# Values estimated by a neural network for real and hypothetical materials (not first-principles results)

Q: What does ML-HSE06 give for Hg-site La in Hg$_2$SnSiAs$_4$ (I$\bar{4}$) (remark: further charges may be stable)?
A: The (+1/0) donor level above the valence band is 0.08 eV.

Q: What does ML-DD-RSH-CAM give for a Bi-on-Nb antisite defect in orthorhombic BiNbO$_4$ (remark: further charges may be stable)?
A: The (+1/0) donor level above the valence band is 1.28 eV.

Q: What does ML-HSE06 give for O-site Se in Zn$_2$SiO$_4$ (Imma) (remark: further charges may be stable)?
A: The (+1/0) donor level above the valence band is 1.11 eV.

Q: What does ML-HSE06 give for O-site Cl in CaMgO$_2$ (C2/m) (remark: further charges may be stable)?
A: The (+1/0) donor level above the valence band is 5.81 eV.

Task: estimate the ML-r2SCAN with HSE06 band edges result for a native O interstitial in ZnFeSiO$_4$ (Cmcm) (remark: further charges may be stable).
Answer: (+1/0) donor level above the valence band 0.69 eV

Task: estimate the ML-DD-RSH-CAM result for Ge-site Te in GeO$_2$ (Pbcn) (remark: further charges may be stable).
Answer: (+1/0) donor level above the valence band 4.01 eV

Task: estimate the ML-HSE06 result for a vacancy on the In sublattice in In$_7$AlP$_8$ (F$\bar{4}$3m) (remark: further charges may be stable).
Answer: (+1/0) donor level above the valence band 1.11 eV

Task: estimate the ML-r2SCAN with HSE06 band edges result for Fe on Ca's site in Ca2SiO4 (I4/mmm) (remark: further charges may be stable).
Answer: (+1/0) donor level above the valence band 2.31 eV